Compound & Theory & Specific interface energy γ$_{i}$ [J/m2] \\
\hline
interface between Zr$_{3}$In and gallium antimonide (110) & ML-r²SCAN & -0.02 \\
interface between La$_{2}$Ni$_{3}$ and beryllium telluride (001) & ML-r²SCAN & -1.25 \\
interface between ScCu and zinc oxide (10$\bar{1}$0) & ML-r²SCAN & -4.46 \\
interface between rhodium germanide and cadmium sulfide (10$\bar{1}$0) & ML-r²SCAN & 1.17 \\
interface between NbPtSi and AlGaSb$_{2}$(110) & ML-r²SCAN & 0.91 \\
Mg5Ga2 on AlSb(001) & ML-r²SCAN & 0.30 \\
α-FeSi2 on α-Ga2O3(11-20) & ML-r²SCAN & -2.03 \\
interface between hafnium and 4H-SiC(0001) & ML-r²SCAN & -0.34 \\
V3Si on GaN(000-1) & ML-r²SCAN & 0.95 \\
Ta3B4 on AlGaN2(0001) & ML-r²SCAN & 1.14 \\
interface between Ti$_{2}$AlN and zinc sulfide (110) & ML-r²SCAN & -1.01 \\
TiRu on 6H-SiC(000-1) & ML-r²SCAN & 2.38 \\
interface between TiPt$_{3}$ and diamond(111) & ML-r²SCAN & 3.69 \\
BaGe on ZnTe(001) & ML-r²SCAN & -1.20 \\
interface between RhSn$_{2}$ and 4H-SiC(000$\bar{1}$) & ML-r²SCAN & 1.46 \\
interface between zirconium monosilicide and indium arsenide (110) & ML-r²SCAN & 0.57 \\
interface between YPt$_{2}$ and In$_{2}$AsP(110) & ML-r²SCAN & 0.29 \\
ZrRuSi on BeTe(110) & ML-r²SCAN & 0.87 \\
interface between HfIr$_{3}$ and cadmium selenide (0001) & ML-r²SCAN & 0.79 \\
Ho on GaN(000-1) & ML-r²SCAN & -2.97 \\
Mo3Si on BeTe(001) & ML-r²SCAN & 1.81 \\
Lu5Si3 on Si(001), with segregated S & ML-r²SCAN & 0.32 \\
Nb3Ga on GaSb(110) & ML-r²SCAN & 0.72 \\
interface between Nb$_{3}$Pt and N-terminated diamond(100) & ML-r²SCAN & 2.48 \\